Throughout this document, values are a machine-learned model's estimates of what the named functional would produce, not calculations or measurements. Some random noise has been added.

System: V3Si on SiGe(001) with a single Cr interstitial at the interface (remark: an idealized interface); functional: ML-estimated r2SCAN; bulk-to-interface segregation energy: -2.43 eV.
Q: What is the ML-estimated r2SCAN relaxed separation energy per unit area for Rh(111)/monoclinic tungsten trioxide-type WO3(010) with B at 8.1 atoms per nm² between film and substrate (remark: not checked against measurements)? A: 1.2 J/m2.
Modelling substitutional P at the plane of contact between Sc3In and Si(110) (remark: an idealized interface) with ML-estimated r2SCAN, one finds that the interfacial segregation energy (energy at the preferred interface site, taking the semiconductor interior as zero) is about -1.17 eV.
If you need the pair stabilization energy (energy saved by combining two neutral defects into a neutral complex) for the 1NN complex of an interstitial Au atom with substitutional F on the Ge site in SiGe, ordered as zinc blende (the real alloy is random), ML-estimated HSE06 gives 3.4 eV.
For the Au-on-Si substitution and substitutional Sn on the Ge site on neighbouring sites in SiGe (F-43m), the complex binding energy (sum of the two neutral formation energies minus that of the neutral pair) expected from ML-estimated HSE06 is 0.6 eV.
The ML-estimated HSE06 pair dissociation energy (energy needed to split the neutral pair into isolated neutral defects) for the nearest-neighbour pair of an extra Mo atom between lattice sites and O on the Si sublattice in Si (Fd-3m) is 2.00 eV.
In ML-estimated r2SCAN, the impurity-modified work of separation associated with the Ag(111)/SnO2(100) (rutile structure) stack with F at a dose of 4.0e14 cm^-2 between the layers (remark: not checked against measurements) is 1.3 J/m2.
In the ML-estimated r2SCAN description of a single B interstitial at the Si(001) face beneath a layer of Ni2B (remark: an idealized interface), the dopant segregation energy (best interface site relative to the semiconductor interior, negative if the interface is preferred) is -3.1 eV.
The short answer is that the ML-estimated HSE06 defect-pair binding energy (all species neutral, positive for attraction) for the Nb-on-Si substitution and Zr occupying one Si site on neighbouring sites in SiGe, ordered as zinc blende (the real alloy is random) is about 0.6 eV.
ML-estimated r2SCAN puts the bulk-to-interface transfer energy (dopant energy at the best interface site minus that in the semiconductor) for substitutional B placed at the PtGe-on-Si(001) interface (remark: an idealized interface) at -0.66 eV.
Applied to a single Zn interstitial as a nearest neighbour of the B-on-Si substitution in SiGe, ordered as zinc blende (the real alloy is random), ML-estimated HSE06 gives the association energy (energy released on pairing, with all species neutral) as about 1.36 eV.
The value we adopt for the ML-estimated HSE06 neutral binding energy (referenced to the two isolated neutral defects, positive if pairing is favoured) of Cd occupying one Si site next to one Pt atom in place of a host Si atom in SiGe, ordered as zinc blende (the real alloy is random) is 0.4 eV.
As for the amorphous Tm0.7Al0.3O0.91N0.39/SiGe3(001) heterointerface hosting one Mn atom in an interstitial position (remark: an idealized interface; a learned potential made the glass), the segregation energy per atom (most stable interface position minus a position inside the semiconductor) with ML-estimated r2SCAN comes out at -2.4 eV.
Property: relaxed separation work (lower of the values for leaving the impurity on the film or on the substrate); system: Cu(111)/HfSiO4(101) (zircon structure) with F at a dose of 9.2e14 cm^-2 between film and substrate (remark: not checked against measurements); ML-estimated r2SCAN value: about 0.91 J/m2.
In ML-estimated r2SCAN, the dopant segregation energy associated with a substitutional B atom located at the Si3Ge(001)/amorphous Ga2O3 boundary (remark: an idealized interface; a learned potential made the glass) is -0.1 eV.
The ML-estimated HSE06 value of the interstitial trapping energy (energy before capture minus energy after, neutral charge states throughout) for the defect in silicon made by adding an extra Co atom between lattice sites to the Ga3V cluster is 1.8 eV.
